# Surrogate-model predictions for materials that may not exist

When BaCaMn4As4 (Pnma, orthorhombic) is calculated with ML-r2SCAN and PBEsol+U, the static permittivity is 18.7.
When ScZr2TaO8 (Immm, orthorhombic) is calculated with ML-PBE0, the static permittivity is 41.9.
We ran ML-r2SCAN+U and HSE06 on TlCdMoF7 (P21212, orthorhombic) and found that its static permittivity is 11.5.
We ran ML-r²SCAN on LaYS3 (P21/m, monoclinic) and found that its static permittivity is 18.2.
When ScTa3O6 (C2/c) is calculated with ML-r2SCANh, the static permittivity is 13.7.
We ran ML-r²SCAN on LaBO3 (Ama2) and found that its static permittivity is 13.4.
We ran ML-r²SCAN on AgScSi2O6 (C2/m) and found that its static permittivity is 9.1.
We ran ML-HSE on SrC2O5 (Pc, monoclinic) and found that its static permittivity is 6.48.
When CaZn7O8 (P3m1, trigonal) is calculated with ML-r²SCAN, the static permittivity is 9.1.
We ran ML-r²SCAN on ZnGaAlAs2S (P3m1) and found that its static permittivity is 10.9.
We ran ML-r²SCAN on Li4Sc3Zr7Ir8Cu3Sn6Ge4 (Cm, monoclinic) and found that its static permittivity is 27.6.
We ran ML-r2SCAN+U, with HSE06's ε∞ on Sr3Cu2Mo4O16 (P-1, triclinic) and found that its static permittivity is 11.0.
We ran ML-r2SCAN+rVV10 on Be4As2S (P-4m2) and found that its static permittivity is 13.3.
We ran ML-r²SCAN on Na2CdGeSe2S2 (Fmm2, orthorhombic) and found that its static permittivity is 10.0.
We ran ML-r2SCAN and r2SCAN+rVV10 on CdGa2Se2 (R-3m, rhombohedral) and found that its static permittivity is 13.4.
We ran ML-r2SCAN+U and HSE06 on RuV2O5 (Pc, monoclinic) and found that its static permittivity is 21.7.
When Lu2SiO5 (C2/c, monoclinic) is calculated with ML-r²SCAN, the static permittivity is 10.5.
We ran ML-r2SCAN and r2SCAN+rVV10 on MnMoS4 (P-6m2, hexagonal) and found that its static permittivity is 13.8.
When LaCuW2O8 (P-1) is calculated with ML-r²SCAN, the static permittivity is 16.6.
We ran ML-r²SCAN on Pr7GaNb8O32 (C2, monoclinic) and found that its static permittivity is 22.3.
When SrPdO2 (Cmcm) is calculated with ML-r²SCAN, the static permittivity is 10.6.
When Ca3Ag2Zn2P4 (P-3m1, trigonal) is calculated with ML-r²SCAN, the static permittivity is 20.9.
When BaSeO4 (P21/c, monoclinic) is calculated with ML-r²SCAN, the static permittivity is 8.8.
When CsInI2 (R-3m, rhombohedral) is calculated with ML-r2SCAN and r2SCAN+rVV10, the static permittivity is 13.2.
We ran ML-r2SCAN+U and HSE06 on TiTeO3 (R-3) and found that its static permittivity is 18.3.
When spinel Ni2GeO4 is calculated with ML-r2SCAN+U, with HSE06's ε∞, the static permittivity is 8.5.
When LuScO3 (P21, monoclinic) is calculated with ML-r2SCAN+rVV10, the static permittivity is 17.4.
We ran ML-r2SCAN and r2SCAN+rVV10 on Cs2K2BaBP3 (Cm) and found that its static permittivity is 11.2.
When BaMnBeCdF8 (P21/c) is calculated with ML-r2SCAN+U and HSE06, the static permittivity is 9.9.
We ran ML-r²SCAN on Gd2O2S (P-3m1, trigonal) and found that its static permittivity is 14.3.
We ran ML-r²SCAN on Ba2TaNb2InN7 (P21) and found that its static permittivity is 18.1.
We ran ML-r²SCAN on LaLu(BO3)2 (P-1) and found that its static permittivity is 13.3.